an ML model of a dielectric-dependent hybrid with spin–orbit coupling gives the β-AlIn$_{0.25}$Ga$_{0.75}$O$_{3}$/β-(Al$_{0.75}$In$_{0.25}$)$_{2}$O$_{3}$ heterojunction on β-Al$_{0.5}$Ga$_{1.5}$O$_{3}$(001) (remark: this method failed a lab check) a CBO (β-Al$_{1.5}$In$_{0.5}$O$_{3}$ relative to β-AlIn$_{0.25}$Ga$_{0.75}$O$_{3}$) of 0.25 eV. ML-HSE06 gives N on Se's site in Ba2SiSe4 (space group P21/m) (remark: further charges may be stable) a trap level E$_{t}$ − E$_{v}$ (0/−) of 0.82 eV. ML-r2SCAN gives In2 Mo1 Ti5 (space group I4/mmm) a heat of formation of -0.19 eV per atom. ML-HSE06 with spin–orbit coupling predicts that the In$_{0.125}$Al$_{0.375}$Ga$_{0.5}$N/MgZnO (37.5% Mg) heterojunction on GaN(0001) (remark: this method failed a lab check) has a VBO (In$_{0.125}$Al$_{0.375}$Ga$_{0.5}$N relative to Mg$_{0.375}$Zn$_{0.625}$O) of 0.15 eV. ML-r2SCAN with HSE06 band edges predicts that Dy vacancy in Dy2BRhO6 (space group P-1) (in the growth that favours it most) (remark: further charges may be stable) has a defect formation energy at mid-gap of 1.60 eV. ML-HSE06 predicts that Ir1 O10 Ru1 Sc4 (space group Cmcm) has a high-frequency dielectric constant of 5.47. ML-r2SCAN predicts that Br4 Cl3 F1 K24 O8 (space group P$\bar{1}$) has a direction-averaged coefficient of linear thermal expansion (CLTE) at 300 K of 30.1 10⁻⁶/K. ML-r2SCAN gives the (100) surface of MgTaIr2 (space group Fm-3m) a work function φ of 4.24 eV. ML-r2SCAN and r2SCAN+rVV10 predicts that Mg1 Ru3 Si4 (space group P$\bar{1}$) has an ε(0) of 45.0. ML-r2SCAN and r2SCAN+rVV10 predicts that Ca3 Ga1 P3 (space group Cmce) has a high-frequency dielectric constant of 7.98. ML-r2SCAN predicts that La3 Mn6 P19 Ta12 (space group I4/mmm) has an estimated band gap E$_{g}$ of 0.00 eV. ML-r2SCAN+rVV10 predicts that Ba2 Nd3 Te12 V2 Zr1 (space group Pmm2) has a heat of formation of -1.37 eV per atom.